CoO₅Sr₂Y (space group Pbcm, no. 57)
functional: ML-r²SCAN+U
estimated least direct gap: 1.72 eV

AlPt₂Te₈Zn (space group P3, no. 143)
functional: ML-r²SCAN+rVV10
reflectance (633 nm): 55.5 %